Machine-learning estimates, not calculations

Pnnm CrB4(101) on Pnma SrRuO3(010) by estimated r2SCAN+rVV10 → work of separation 3.21 J/m²
film of Mo(110) on KErTe$_2$(11-20) by estimated r2SCAN+rVV10 (remark: this method failed a lab check: work of separation) → work of separation 1.62 J/m²
film of MoB(001) on PrOI(001) by estimated r2SCAN+rVV10 (remark: this method failed a lab check: work of separation) → work of separation 0.3 J/m²
Ca(111) on VC(110) (rock salt structure) by estimated r2SCAN+rVV10 (remark: this method has passed no lab check, and failed one on pairs that react) → work of separation 3.17 J/m²
film of Hf$_3$Te$_2$(001) on NdSb(100) by estimated r2SCAN+rVV10 → work of separation 0.41 J/m²
film of Hf$_5$Al$_3$N(10-10) on HfTe$_3$(001) by estimated r2SCAN+rVV10 → work of separation 1.77 J/m²
CoAl(110) on a Nb$_2$C(01−11) substrate by estimated r2SCAN+rVV10 (remark: this method has passed no lab check, and failed one on pairs that react) → work of separation 3.55 J/m²
Fd-3m Fe3O4(100) on I-42d ZnSnP2(100) by estimated r2SCAN+rVV10 (remark: this method failed a lab check: work of separation) → work of separation 0.83 J/m²
Rh(001) on a Si-terminated La$_2$SiO$_5$(010) substrate by estimated r2SCAN+rVV10 (remark: this method failed a lab check: a work of adhesion's change between two substrates) → work of separation 1.18 J/m²
film of YSb(100) on cubic CdSe(110) by estimated r2SCAN+rVV10 (remark: this method failed a lab check: work of separation) → work of separation 0.49 J/m²
film of LaNi$_2$(110) on SrCl$_2$(110) by estimated r2SCAN+rVV10 (remark: this method failed a lab check: work of separation) → work of separation 0.87 J/m²
film of Ni$_2$Si(001) on GaSb(100) by estimated r2SCAN+rVV10 (remark: this method failed a lab check: work of separation) → work of separation 1.93 J/m²
Pm-3m CoAl(110) on I-42d ZnGeAs2(110) by estimated r2SCAN+rVV10 (remark: this method failed a lab check: work of separation) → work of separation 2.05 J/m²
P4/mmm TiAl(110) on Pmn21 Te2SO7(010) by estimated r2SCAN+rVV10 (remark: this method failed a lab check: work of separation) → work of separation 0.84 J/m²
film of RbIO$_3$(11-20) on ScNiSb(110) by estimated r2SCAN+rVV10 → work of separation 2.71 J/m²
film of ThRh$_3$(111) on monoclinic HfZrO$_4$(10-2) [ferroelectric hafnia (210)] by estimated r2SCAN+rVV10 (remark: this method failed a lab check: work of separation) → work of separation 1.77 J/m²